These calculated values have been blurred a little, so none is exact

At the approximate DFT-HSE06 level, an In–Co defect pair (In_{Si}–Coᵢ) in Si shows a binding energy (positive if they attract) (between neutral defects) of 1.64 eV. According to approximate DFT-HSE06, a B–S defect pair (B_{C}–S_{C}) in diamond (C) has a binding energy (positive if they attract) (B_C(-1) + S_C(+2) → B_C–S_C(+1)) of 2.21 eV. According to approximate DFT-HSE06, a C–La defect pair (C_{O}–La_{Al}) in alpha-Al₂O₃ (R3̄c) (remark: the host may rearrange around C_O–La_Al(+2)) has a binding energy (positive if they attract) (C_O(+2) + La_Al(0) → C_O–La_Al(+2)) of 2.06 eV. According to approximate DFT-HSE06, a Ge–vacancy defect pair (Ge_{Zr}–v_{O}) in monoclinic ZrO₂ has a binding energy (positive if they attract) (Ge_Zr(-2) + v_O(+1) → Ge_Zr–v_O(-1)) of 1.57 eV.